Estimates from a network trained on simulations for real and hypothetical materials (not calculations):

We ran ML-DFT-r2SCAN on Ca2Y3Mg3Al5Ge2B18 [Pmma] and found that its cohesive energy is 5.31 eV/atom.
We ran ML-DFT-r2SCAN on Mn4Pd3Pt [I4/mmm] and found that its cohesive energy is 4.42 eV/atom.
We ran ML-DFT-r2SCAN on YAg2As2O6 [P3c1] and found that its cohesive energy is 4.55 eV/atom.
When Y18InGe9Bi3Te7 [P4mm] is calculated with ML-DFT-r2SCAN, the cohesive energy is 4.76 eV/atom.
When Al5Zn5Ga2 [R-3m] is calculated with ML-DFT-r2SCAN, the cohesive energy is 2.47 eV/atom.
We ran ML-DFT-r2SCAN on Ni8Te3 [C2/m] and found that its cohesive energy is 4.01 eV/atom.
When La2ZnAl [Fm-3m] is calculated with ML-DFT-r2SCAN, the cohesive energy is 3.59 eV/atom.
We ran ML-r2SCAN+rVV10 on Mg2Sc2Se5 [Pmc21] and found that its cohesive energy is 4.59 eV/atom.
When RuIr2Ga4 [I4/mmm] is calculated with ML-DFT-r2SCAN, the cohesive energy is 4.96 eV/atom.
We ran ML-DFT-r2SCAN on YHfPt10 [Pmmm] and found that its cohesive energy is 6.31 eV/atom.
We ran ML-r2SCAN+rVV10 on In2Al3Sb5 [I-4m2] and found that its cohesive energy is 3.24 eV/atom.
We ran ML-DFT-r2SCAN on TaNb3Ga4O4 [P4/mmm] and found that its cohesive energy is 5.62 eV/atom.